- Sr₃P₂O₈(011̄2) on an Ag₂BaSnS₄(001) substrate: ML-r2SCAN+rVV10 with HSE06 band edges valence-band offset (Sr₃P₂O₈ minus Ag₂BaSnS₄) -2.98 eV
- CaSnF₆(011̄2) on a MgIn₂S₄(100) substrate: ML-r2SCAN+rVV10 with HSE06 band edges valence-band offset (CaSnF₆ minus MgIn₂S₄) -4.45 eV